Estimates, from a fitted model

For each compound: ML-estimated band gap [eV]; ML-estimated highest zone-centre phonon frequency [cm^-1]; ML-estimated compression modulus [gigapascals]; ML-estimated thermal expansion coefficient α [10⁻⁶/K]
iron zinc zirconium selenide Fe₀.₁₅₆₄Zn₀.₀₁₃₆ZrSe₂: 0.51, 259, 49.0, 12.9
RbNbS₂O₇: 3.77, 1135, 23.6, 23.9
cadmium gallium aluminum sulfide CdGa₁.₉Al₀.₁S₄: 3.47, 395, 48.2, 7.7
Sr₂Nd₄V₂Sn₄O₂₁: 3.00, 800, 135, 8.2
C2 B₂WO₆: 3.63, 1455, 39.0, 17.6
Cs₂K₀.₉₆Rb₀.₀₄TbCl₆: 6.59, 281, 17.9, 31.7
N₀.₉₅Li₀.₀₅O₂: 3.51, 1928, 11.5, 34.5
Hg4P2I3: 1.76, 369, 25.3, 25.2
LiBi(SO₄)₂: 4.21, 1195, 48.7, 15.0
Ag₆PPb₂S₅I₅: 2.03, 452, 23.7, 20.5
Ag₂SiS₃: 2.77, 580, 54, 9.7
SrCuSc0.2Cd0.8S3: 2.14, 353, 60, 13.8
europium thallium selenide Eu₃Tl₂Se₄: 1.42, 159, 35.7, 15.4
RbH₆C₃NO₅: 4.81, 3054, 14.7, 30.4
Cd2O6: 3.23, 1010, 74, 16.5
KScTe2: 1.67, 231, 31.9, 19.3
SmS₂ (samarium disulfide) (P4/nmm): 1.91, 359, 85, 13.7
europium erbium copper oxide EuErCuO₃: 2.04, 555, 105, 8.7
P6₃/m Dy₃W(ClO₂)₃: 3.56, 771, 117, 11.4
silver mercury gallium selenide AgHg₂GaSe₄ (I4̄2m): 0.59, 237, 49.5, 4.9
Ca4Ir0.95Ta0.05O6: 1.11, 652, 129, 12.5
GaSBr: 3.61, 419, 18.6, 19.8
SiSbS₃: 1.93, 589, 23.6, 15.1
Sc6Zn4SeS12: 2.11, 383, 80, 9.3
Ca6Al2Cd3As8: 1.42, 328, 53, 14.0
Ba₂MnAg₁.₈₆Se₁.₈₅S₀.₁₅O₂: 1.23, 418, 61, 15.9
Al6S7: 2.45, 440, 60, 13.6
K2TbSi3S6: 2.80, 537, 27.4, 17.7
Tb₃FeCuSi₂O₁₁: 2.62, 961, 143, 6.4
Zn0.2Hg0.8O: 2.15, 655, 57, 14.4
Ga2Ag2Te3S: 1.54, 327, 46.5, 8.3
Te₂.₇₉Bi₂S₀.₂₁: 0.21, 162, 36.1, 15.5